ML-r2SCAN gives Sc4N3Te (Cmmm) a Fermi-level density of states of 0.229 per eV per atom.
ML-r2SCAN predicts that Ca3FeGe4Ir6 (P-62m) has a Fermi-level density of states of 0.348 per eV per atom.
ML-r2SCAN predicts that Y3Co2C6 (P63/m) has a Fermi-level density of states of 0.219 per eV per atom.
ML-r2SCAN predicts that BaPt3Fe5 (Cmcm) has a Fermi-level density of states of 0.596 per eV per atom.
ML-r2SCAN gives Np2AsOP (P3m1) a Fermi-level density of states of 0.138 per eV per atom.
ML-r2SCAN gives VLi14Hf (P4/mmm) a Fermi-level density of states of 0.442 per eV per atom.
ML-r2SCAN gives TiTe (P63/mmc) a Fermi-level density of states of 0.515 per eV per atom.
ML-r2SCAN gives HfTi4Ni (P4/mmm) a Fermi-level density of states of 1.07 per eV per atom.
ML-r2SCAN gives Eu2IrGa3 (P63/mmc) a Fermi-level density of states of 0.79 per eV per atom.
ML-r2SCAN gives CuBiSb (P21/c) a Fermi-level density of states of 0.337 per eV per atom.
ML-r2SCAN gives Ca3ScCo2Rh2 (P3) a Fermi-level density of states of 0.482 per eV per atom.
ML-r2SCAN predicts that Hf4Zr2Cu15As3P6 (P2/m) has a Fermi-level density of states of 0.228 per eV per atom.